Calculated results with some random noise added

compound, system, method, remark, "complex binding energy ((Al_Hf-Al_Hf)× from Al_Hf× + Al_Hf×, positive if bound) [eV]"
ferroelectric orthorhombic hafnium oxide, Al–Al defect pair (AlHf–AlHf), approximate DFT-HSE06, the host may rearrange around Al_Hf–Al_Hf(0), 1.12